Estimates from a network trained on simulations (not first-principles results)

1. MnTiF6 [R-3], (0001) surface, from the bulk band edges: ML-r2SCAN+U ionization potential 8.08 eV
2. Tb2Gd5Bi3S15 [R-3c], (10-10) surface: ML-r2SCAN+rVV10 (remark: 4f levels left out) ionization potential 5.60 eV
3. Ca₂YIr₂Ge₂ [R3̄m, #166]: ML-r2SCAN+rVV10 predicted band gap 0.00 eV
4. tetragonal SnF₄(001)/cubic MgS(100) stack: ML-r2SCAN+rVV10 with HSE06 band edges valence offset (film less substrate) -5.13 eV
5. Mn7CuSn16Ru8 [P4/mmm]: ML-r2SCAN meta-GGA formation energy -0.06 eV per atom
6. amorphous lanthanum tin oxynitride (Sn/(La+Sn) = 0.2, N/(N+O) = 0.5): ML-r2SCAN with HSE06's shift (remark: a learned potential made the glass; this method failed a lab check) predicted Tauc gap 2.58 eV
7. Ca₂La₃Mg₁₆Ni₈Ru₇ [I4/mmm, #139]: ML-r2SCAN meta-GGA shear modulus 37.0 GPa
8. 413 MAX phase AlTi₄N₃(0001) contact to P₂Te₃(0001) [R3̄m]: ML-r2SCAN+rVV10 with HSE06 band edges (remark: this method failed a lab check) electron barrier -0.20 eV
9. LuAl₃C₃ [R3m, #160], (022̄7) surface, from the bulk band edges: ML-r2SCAN meta-GGA ionization potential 3.82 eV
10. Hf₆Nb₃N₈ [P3̄1m, #162], neutral vacant N site, N-rich limit: ML-r2SCAN meta-GGA formation energy 2.18 eV
11. amorphous Zr31P28Al24Ba17 oxide: ML-r2SCAN meta-GGA (remark: a learned potential made the glass) static dielectric constant 11.0
12. SrTiNi₂Sb₂ [I4̄2d, #122], temperature: 300: ML-r2SCAN meta-GGA mean lattice thermal conductivity with one isotope of each element at 300 K by the Boltzmann equation in r2SCAN 3.18 W/(m K)
13. Sr3ScCr2B12 [C2/m], (131) surface: ML-r2SCAN meta-GGA work function 3.24 eV
14. amorphous As19S81: ML-r2SCAN with HSE06's shift (remark: a learned potential made the glass; this method failed a lab check) predicted Tauc gap 2.27 eV
15. Ta₀.₅₆Al₀.₂₆Nb₀.₁Hf₀.₀₈ metallic glass: ML-r2SCAN meta-GGA (remark: a learned potential made the glass) formation energy -0.03 eV/atom
16. Ga₂GeSe₆ [C2/c, #15], (001) surface, from the bulk band edges: ML-HSE06 hybrid DFT ionization potential 6.07 eV
17. γ-Ca₂GeO₄(010)/hexagonal Si₃N₄(112̄0) stack: ML-r2SCAN+rVV10 with HSE06 band edges valence offset (film less substrate) -1.30 eV
18. C₂₀H₂₀O₆ [Pcca, #54]: ML-HSE06 hybrid DFT predicted band gap 3.97 eV
19. HfGe2 on Si(001): ML-r2SCAN with HSE06 band edges (remark: this method failed a lab check) electron barrier 0.32 eV
20. Sc2W3O12 [Ia-3d], interstitial W: ML-HSE06 hybrid DFT (remark: further charges may be stable) transition level above valence band (+1/0) 4.63 eV
21. Ba₇F₁₆ [Pbcn, #60]: ML-r2SCAN+U shear modulus 22.2 GPa
22. LiAu₅Al₆Te₁₂ [Pnc2, #30]: ML-r2SCAN meta-GGA bulk modulus 33.2 GPa
23. Cd₁₅Be₄InTe₂₀ [P1, #1], (1̄11) surface: ML-r2SCAN meta-GGA surface energy 0.29 J/m²
24. bilayer PbAs2Te4: ML-r2SCAN+rVV10 (remark: this method failed a lab check) work of separation 0.342 J/m²